- amorphous Ta45Al42Ti13 oxide: ML-r²SCAN (remark: a learned potential made the glass) low-frequency dielectric constant 14.2
- LaBr3 (10-11) (P6_3/m)/YInO3 (10-10) (P6_3cm): ML-r²SCAN+rVV10 with HSE06 band edges valence band offset ΔEv (positive if lower in the substrate) 0.18 eV
- monoclinic In6Se7 [P2_1/m], at 300 K: ML-r²SCAN+rVV10 monoisotopic lattice thermal conductivity 0.60 W m⁻¹ K⁻¹
- orthorhombic Ru2ScSi2 (010) [Pbcm]: ML-r²SCAN electron work function 4.12 eV
- BaSi2O5 (100) (Pnma) with a Mo (100) (Im-3m) overlayer: ML-r²SCAN+rVV10 (remark: this method failed a lab check) W_sep 0.58 J m⁻²
- bilayer NbAs2Br2: ML-r²SCAN+rVV10 (remark: this method failed a lab check) work of separation W_sep 0.244 J m⁻²
- amorphous As65Sr28Ti7 oxynitride with 21% N: ML-HSE06 (remark: a learned potential made the glass) estimated band gap including tail states 3.52 eV
- amorphous Si77La11K8Ge4 oxide: ML-r²SCAN+rVV10 (remark: a learned potential made the glass) formation energy E_f -3.00 eV/atom
- orthorhombic AgAlLa2Te5 [Cmc2_1]: ML-r²SCAN+rVV10 hole effective mass 0.67 m_0
- trigonal B8Hf5Rh20Sc6Zn [P31m]: ML-r²SCAN Drude plasma energy ħΩ_p 2.61 eV
- monoclinic La2O7Zr2 [C2/m], Hf atom occupying a La lattice site (Hf_La): ML-r²SCAN with HSE06 band edges (remark: further charges may be stable) transition level ε(0/+) measured from the VBM 5.16 eV
- tetragonal EuP2Rh2 (213) [I4/mmm]: ML-PBEsol electron work function 3.76 eV
- amorphous Zn0.8Tm0.2O1.1/GaN interface: ML-r²SCAN with hybrid band edges (remark: a learned potential made the glass; this method failed a lab check; 4f levels left out) conduction band discontinuity (insulator relative to the semiconductor) -0.33 eV
- hexagonal AcGaIn [P6_3mc], interstitial Ga (Ga_i) diffusion, path: the easiest: ML-r²SCAN on a learned potential's paths migration energy barrier 0.47 eV
- Ca2W8Mo [C2/m]: ML-r²SCAN enthalpy of formation 0.16 eV/atom
- two-layer SnP slab: ML-r²SCAN+rVV10 (remark: this method failed a lab check) work of separation W_sep 0.364 J m⁻²
- Sr/BAs (001) metal-semiconductor junction: ML-r²SCAN with HSE06 band edges (remark: this method failed a lab check) Ec − EF at the interface 1.33 eV
- orthorhombic N2O3Ti3 [Cmcm], Cr atom occupying a Ti lattice site (Cr_Ti): ML-HSE06 (remark: further charges may be stable) transition level ε(-/0) measured from the VBM 1.11 eV
- monoclinic MoNiO9V2 [C2/m], at 300 K: ML-r²SCAN+U monoisotopic lattice thermal conductivity 3.12 W m⁻¹ K⁻¹
- Cu2ZnAl2S5 [C2221]: ML-DD-RSH-CAM with spin-orbit coupling estimated energy band gap 3.80 eV
- amorphous Ti67Hf33 oxide: ML-r²SCAN+rVV10 (remark: a learned potential made the glass) material density 5.89 g cm⁻³
- orthorhombic CrGaIn4La [Pmm2]: ML-r²SCAN Drude plasma energy ħΩ_p 3.21 eV
- triclinic AgBi2Cu5 [P-1]: ML-r²SCAN Drude plasma energy ħΩ_p 4.87 eV
- zinc blende SiSn: ML-r²SCAN ε(0) 14.6